Estimated by a model fitted to DFT

- cubic indium sesquioxide, O–F complex (O$_{\mathrm{i}}$–F$_{\mathrm{O}}$): ML-predicted HSE06 binding energy of the complex (positive = bound) for Fermi level at the host's own trapped hole's level -0.87 eV
- m-zirconium oxide, F–C complex (F$_{\mathrm{i}}$–C$_{\mathrm{i}}$): estimated HSE06 binding energy of the complex (positive = bound) for (C$_{\mathrm{i}}$-F$_{\mathrm{i}}$)$^{+}$ formed from C$_{\mathrm{i}}^{2+}$ + F$_{\mathrm{i}}^{-}$ 1.21 eV
- IGZO (P2/m), Si–As complex (SiGa–AsZn), an ordered alloy: ML-estimated HSE06 (remark: shallow levels aren't counted) charge-state transition level (4+/3+) referenced to the VBM 1.41 eV
- θ-aluminium oxide, H–Sc complex (H$_{\mathrm{i}}$–Sc$_{\mathrm{Al}}$): estimated HSE06 binding energy of the complex (positive = bound) for neutral pair from neutral constituents 0.19 eV
- hafnon (hafnium orthosilicate), La–Be complex (LaSi–BeHf): estimated HSE06 (remark: shallow levels aren't counted) charge-state transition level (+/0) referenced to the VBM 1 eV
- monoclinic hafnium dioxide, vanadium in an interstitial position neighboring Y replacing Hf: ML-predicted HSE06 (remark: shallow levels aren't counted) charge-state transition level (−/2−) referenced to the VBM 5.16 eV
- rutile titania (P4$_2$/mnm), Ge–Cu complex (GeTi–CuTi): ML-estimated HSE06 (remark: shallow levels aren't counted) charge-state transition level (0/−) referenced to the VBM 0.47 eV
- 4H-SiC (P63mc), interstitial Co next to interstitial H: estimated HSE06 binding energy of the complex (positive = bound) for (Co$_{\mathrm{i}}$-H$_{\mathrm{i}}$)$^{0}$ formed from Co$_{\mathrm{i}}^{+}$ + H$_{\mathrm{i}}^{-}$ 1.24 eV
- wurtzite AlN (P63mc), Ge on Al's site next to interstitial Cr: estimated HSE06 (remark: shallow levels aren't counted) charge-state transition level (0/−) referenced to the VBM 4.48 eV
- beta-Ga2O3 (C2/m), Lu on Ga's site next to P on O's site: ML-predicted HSE06 binding energy of the complex (positive = bound) for neutral pair from neutral constituents -0.31 eV
- gallium(III) arsenide, P–Ga complex (PAs–GaAs): surrogate HSE06 binding energy of the complex (positive = bound) for (Ga$_{\mathrm{As}}$-P$_{\mathrm{As}}$)$^{2-}$ formed from Ga$_{\mathrm{As}}^{2-}$ + P$_{\mathrm{As}}^{0}$ 0.07 eV
- ZrSiO4 (I41/amd), Zn on Si's site next to interstitial F: ML-estimated HSE06 binding energy of the complex (positive = bound) for neutral pair from neutral constituents 1.18 eV
- Si2N2O (Cmc21), N on O's site next to interstitial vanadium (V, which isn't a vacancy): estimated HSE06 binding energy of the complex (positive = bound) for neutral pair from neutral constituents 3.82 eV
- gallium antimonide, Si diffusing interstitially, doubly positive: ML-predicted HSE06 migration barrier 1.01 eV
- zinc-blende InP (F-43m), O on P's site next to interstitial Mn: ML-estimated HSE06 binding energy of the complex (positive = bound) for (O$_{\mathrm{P}}$-Mn$_{\mathrm{i}}$)$^{+}$ formed from O$_{\mathrm{P}}^{+}$ + Mn$_{\mathrm{i}}^{0}$ 0.52 eV
- diamond-cubic Ge (Fd-3m), vacancy of Ge next to interstitial Be: ML-predicted HSE06 (remark: shallow levels aren't counted) charge-state transition level (−/2−) referenced to the VBM 0.32 eV
- 2H-tungsten diselenide (P6$_3$/mmc), vacancy–Si complex (VW–SiW): ML-predicted HSE06 binding energy of the complex (positive = bound) for (Si$_{\mathrm{W}}$-V$_{\mathrm{W}}$)$^{3-}$ formed from Si$_{\mathrm{W}}^{2-}$ + V$_{\mathrm{W}}^{-}$ 0.06 eV
- wurtzite beryllia, vanadium in an interstitial position neighboring Li in an interstitial position: ML-predicted HSE06 (remark: shallow levels aren't counted) charge-state transition level (3+/2+) referenced to the VBM 3.89 eV
- quartz (silicon dioxide) (P3$_2$21), S–Nb complex (SO–NbSi): surrogate HSE06 binding energy of the complex (positive = bound) for (Nb$_{\mathrm{Si}}$-S$_{\mathrm{O}}$)$^{-}$ formed from Nb$_{\mathrm{Si}}^{-}$ + S$_{\mathrm{O}}^{0}$ 0.97 eV
- gallium(III) nitride, Mn–Ag complex (Mn$_{\mathrm{i}}$–Ag$_{\mathrm{Ga}}$): ML-HSE06 (remark: shallow levels aren't counted) charge-state transition level (2+/+) referenced to the VBM 0.21 eV
- diamond-cubic carbon (Fd-3m), vacancy-assisted diffusion of substitutional As on C sites, singly positive: estimated r2SCAN migration barrier 8.83 eV
- alpha-stannous oxide, H–Sr complex (H$_{\mathrm{i}}$–Sr$_{\mathrm{Sn}}$): estimated HSE06 binding energy of the complex (positive = bound) for neutral pair from neutral constituents 0.21 eV
- diamond cubic Si (Fd-3m), interstitial N next to interstitial Si: ML-HSE06 (remark: shallow levels aren't counted) charge-state transition level (+/−) referenced to the VBM 1.09 eV
- 2H-WS2 (P63/mmc), Mg on W's site next to Ta on W's site: ML-estimated HSE06 binding energy of the complex (positive = bound) for (Mg$_{\mathrm{W}}$-Ta$_{\mathrm{W}}$)$^{2-}$ formed from Mg$_{\mathrm{W}}^{-}$ + Ta$_{\mathrm{W}}^{-}$ -0.3 eV